Q: What does ML-r2SCAN+rVV10 give for HgCaHf2O6 [I4mm]?
A: The estimated bandgap energy is 2.2 eV.